# Learned estimates of DFT results for known or invented materials

When the Ga0.6875Al0.3125As/AlSb0.625As0.375 heterojunction, pseudomorphic on GaAs(001) is calculated with ML-HSE06+SOC (remark: this method failed a lab check), the hole barrier from the first layer into the second is -0.58 eV.